Values estimated by a neural network for possibly hypothetical materials (not simulated directly):

[ML-r2SCAN+rVV10] (0001)-oriented La2C surface (R-3m, rhombohedral): E_vac − EF = 3.35 eV
[ML-r2SCAN with HSE06 band edges] Cd2OSe (I-42d, tetragonal), In_Cd, at the allowed chemical potentials that minimize its formation energy (remark: further charges may be stable): energy of defect formation with the Fermi level at the gap centre = -0.50 eV
[ML-r2SCAN+rVV10] monolayer PdS2/Fe(110) interface: work of separation without relaxation = 3.27 J/m2
[ML-r2SCAN with HSE06's shift] amorphous Ge32Se62Te6 (remark: a learned potential made the glass; this method failed a lab check): predicted optical band gap Eg from the Tauc plot = 1.44 eV
[ML-r2SCAN+rVV10] (110)-oriented AlGaSb2 surface (I-42d, tetragonal): ionisation energy = 4.92 eV
[ML-r2SCAN+rVV10] InAsP (P21/m), (100) surface: surface formation energy = 0.47 J/m2
[ML-DFT-r2SCAN] LaNbO4 (P4/nbm), (100) surface: ionisation energy = 7.09 eV
[ML-r2SCAN on a learned potential's paths] Ca8PN4 (F-43m), Ca migration by the vacancy mechanism, charge: 3, path: the easiest: diffusion barrier = 0.72 eV
[ML-DFT-r2SCAN] (100)-oriented FeV3O9 surface (C2/c, monoclinic): Ead of S using r²SCAN = 0.89 eV
[ML-r2SCAN+rVV10 with HSE06 band edges] body-centered cubic Ta(110) contact to cubic ZnAl2O4(100) (remark: this method failed a lab check): electron barrier height = 1.94 eV
[ML-DFT-r2SCAN] TaFeTiAl (F-43m, cubic): predicted band gap = 0.00 eV
[ML-r2SCAN+rVV10] (121)-oriented CuAl2O4 surface (Pnma, orthorhombic): ionisation energy = 6.15 eV